Estimates, from a fitted model

For each compound: ML-estimated band gap [electronvolts]; ML-estimated thermal conductivity [W/(m K)]; ML-estimated static dielectric constant ε_s; ML-estimated modulus of rigidity [GPa]; ML-estimated Debye temperature Θ_D [K]
Hg3S0.25AsISe3.75 is 2.1, 0.300, 20.8, 12.1, 130
Ca2InPO6 is 4.8, 2.76, 13.4, 68, 540
Mg2AgGaSe4 is 2.4, 1.18, 7.9, 17.2, 230
Eu0.75Sr0.25Te is 2.1, 1.87, 11.7, 22.2, 180
CsNbSe2O9 is 3.6, 1.62, 13.3, 18.2, 250
ScBiSe3 is 0.60, 1.04, 38.8, 22.2, 200
Ag0.23K0.77SbS2 is 1.9, 0.76, 20.4, 11.0, 190
Cu0.01Sb2SeOS is 1.5, 0.87, 56, 17.1, 200
SbRuS4 is 1.1, 5.0, 27.6, 32.7, 280
Gd(AlS2)3 is 2.9, 1.39, 13.2, 29.7, 350
NaSb(AsS3)2 is 2.0, 0.84, 21.2, 11.6, 200
K8PtO6 is 1.7, 1.58, 8.2, 17.4, 280
Sr1.3Ba0.7LiOsO6 is 0.66, 1.72, 19.0, 40.2, 340
Cs2ZrCuSe4 is 1.9, 0.68, 9.3, 10.9, 150
La8Zn2S6Br7N3 is 3.1, 1.19, 14.2, 23.8, 220
Rb0.98Na0.02FeSiO4 [Ima2, No. 46] is 3.0, 2.93, 7.7, 26.0, 370
Cd2HfTe2S2 is 1.3, 0.76, 18.5, 17.1, 180
GdAgO2 is 3.6, 4.71, 10.9, 31.1, 260
ZnSiTl2Se4 [I-42m, No. 121] is 1.7, 0.53, 22.4, 13.8, 160
Eu0.82Sr0.18MnO3 [Pnma, No. 62] is 1.3, 2.40, 22.6, 81, 460
AgSn0.8ScGe0.2S4 is 1.6, 1.04, 15.9, 23.7, 260
KNSr is 1.1, 2.49, 14.0, 17.3, 260
Ag0.8Cu0.2SbTe2 is 0.43, 3.81, 58, 18.5, 170
Bi1.95Al0.05O3 is 3.0, 1.10, 42.7, 29.1, 230
RbAu0.3Cu0.7I3 is 1.0, 0.499, 9.8, 6.4, 110
CdInAlO3S is 3.1, 3.85, 9.5, 38.2, 350
LiIn3P2S10 is 2.9, 1.23, 10.3, 16.0, 240
RbVAg0.1Cu1.9S4 is 1.4, 1.24, 8.1, 15.1, 240
PSb3In4 is 0.27, 4.69, 16.3, 24.3, 220
As0.97P0.03 is 0.69, 6.3, 21.1, 24.7, 250
Bi4Ti3S12 is 0.9, 0.84, 88, 22.1, 230
SrAl4Cu2Hg3S12 is 2.1, 0.64, 11.8, 22.3, 250